crystal  space group  system  method  ionisation energy [eV]
Al2MgGeC3  #62  (001)-oriented surface, from the bulk band edges  ML-DFT-r2SCAN  4.15
AlCd2NaF8  #65  (111)-oriented surface  ML-DFT-r2SCAN  8.50